Learned estimates of DFT results.

ML-r²SCAN+rVV10 and r²SCAN run on Al₅In₁₀As₉S₉ in No. 146 finished: wavenumber ν̃ of the most intense IR line = 393 cm^-1
ML-r2SCAN meta-GGA run on Li8Mg7In2O14 in P-6m2 finished: wavenumber ν̃ of the most intense IR line = 348 cm^-1